These calculated values have been blurred a little, so none is exact

formula  system  method  remark  result
sapphire (Al2O3)  substitutional Zn on the Al site paired with a single Ga atom replacing Al at nearest-neighbour distance  approximate HSE06  -  binding energy (positive if they attract) (Ga_Al(0) + Zn_Al(+1) → Ga_Al–Zn_Al(+1)) 0.04 eV
ferroelectric orthorhombic HfO2  nearest-neighbor pair of a zirconium atom occupying a hafnium site and magnesium in place of one hafnium atom  approximate HSE06  the host may rearrange around Mg_Hf(0)  charge-neutral pair binding energy 0.3 eV